{"formula": "P63/mmc InGaO3(0001) on Fd-3m Mg2GeO4(111)", "xc": "ML-r²SCAN+rVV10 with HSE06 band edges", "band offset VBM(InGaO3) − VBM(Mg2GeO4) [eV]": 0.0}
{"formula": "MgBr2(0001) (P-3m1)/AlP(110) (F-43m) heterojunction", "xc": "ML-r²SCAN+rVV10 with HSE06 band edges", "band offset VBM(MgBr2) − VBM(AlP) [eV]": -1.8}
{"formula": "MgBr2(0001) (P-3m1)/Cu3TaTe4(110) (P-43m) heterojunction", "xc": "ML-r²SCAN+rVV10 with HSE06 band edges", "band offset VBM(MgBr2) − VBM(Cu3TaTe4) [eV]": -3.7}
{"formula": "Rb2TeCl6(110) (Fm-3m)/TeS(110) (Fm-3m) heterojunction", "xc": "ML-r²SCAN+rVV10 with HSE06 band edges", "band offset VBM(Rb2TeCl6) − VBM(TeS) [eV]": -1.9}
{"formula": "MgGeO3(11-1) (C2/c)/Cu2CdSiSe4(010) (Pmn21) heterojunction, coincidence cell 2", "xc": "ML-r²SCAN+rVV10 with HSE06 band edges", "band offset VBM(MgGeO3) − VBM(Cu2CdSiSe4) [eV]": -2.5}
{"formula": "Pbam Pb3O4(100) on P63/mmc MnTe(0001)", "xc": "ML-r²SCAN+rVV10 with HSE06 band edges", "band offset VBM(Pb3O4) − VBM(MnTe) [eV]": -1.5}
{"formula": "NaBr(110) (Fm-3m)/InSb(110) (F-43m) heterojunction", "xc": "ML-r²SCAN+rVV10 with HSE06 band edges", "band offset VBM(NaBr) − VBM(InSb) [eV]": -3.2}
{"formula": "Ca3BiN(110) (Pm-3m)/BaTiO3(110) (P4mm) heterojunction, coincidence cell 3", "xc": "ML-r²SCAN+rVV10 with HSE06 band edges", "band offset VBM(Ca3BiN) − VBM(BaTiO3) [eV]": 3.6}
{"formula": "HfSiO4(100) (I41/amd)/BaAl2O4(0001) (P6322) heterojunction", "xc": "ML-r²SCAN+rVV10 with HSE06 band edges", "band offset VBM(HfSiO4) − VBM(BaAl2O4) [eV]": -0.5}
{"formula": "InN(10-10) (P63mc)/BN(0001) (P63/mmc) heterojunction", "xc": "ML-r²SCAN+rVV10 with HSE06 band edges", "band offset VBM(InN) − VBM(BN) [eV]": 0.8}
{"formula": "Ar(100) (Fm-3m)/MoSe2(0001) (P63/mmc) heterojunction", "xc": "ML-r²SCAN+rVV10 with HSE06 band edges", "band offset VBM(Ar) − VBM(MoSe2) [eV]": -5.7}
{"formula": "Fm-3m Na2O(111) on P-421m BaSe3(100)", "xc": "ML-r²SCAN+rVV10 with HSE06 band edges", "band offset VBM(Na2O) − VBM(BaSe3) [eV]": 0.6}
{"formula": "K2Pt(110) (Fm-3m)/TlCl(110) (Pm-3m) heterojunction", "xc": "ML-r²SCAN+rVV10 with HSE06 band edges", "band offset VBM(K2Pt) − VBM(TlCl) [eV]": 1.2}
{"formula": "AlInP2(100) (P-4m2) [zincblende (110)]/Sb2AsS2(20-1) (C2/m) heterojunction", "xc": "ML-r²SCAN+rVV10 with HSE06 band edges", "band offset VBM(AlInP2) − VBM(Sb2AsS2) [eV]": -0.9}
{"formula": "BaTe2(112) (I4/mcm)/Bi2Al4O9(100) (Pbam) heterojunction, coincidence cell 2", "xc": "ML-r²SCAN+rVV10 with HSE06 band edges", "band offset VBM(BaTe2) − VBM(Bi2Al4O9) [eV]": 2.6}
{"formula": "La2O3(110) (Ia-3)/Te2O5(001) (P21) heterojunction", "xc": "ML-r²SCAN+rVV10 with HSE06 band edges", "band offset VBM(La2O3) − VBM(Te2O5) [eV]": 1.0}